1. Al<sub>2</sub>Rb<sub>6</sub>Cs<sub>3</sub>BAs<sub>6</sub> in Ibam: ML-r²SCAN+rVV10 estimated least direct gap slope with log volume -3.19 eV
2. HgZnO2 in R-3m: ML-r2SCAN meta-GGA estimated least direct gap slope with log volume -0.54 eV